Machine-learning estimates, not calculations

Compound & Method & Remark & Work of separation [J/m^2] \\
\hline
Im-3m Mo(110) on R-3m RbNdSe2(10-11) & ML-r2SCAN+rVV10 & this method failed a lab check: work of separation & 1.3 \\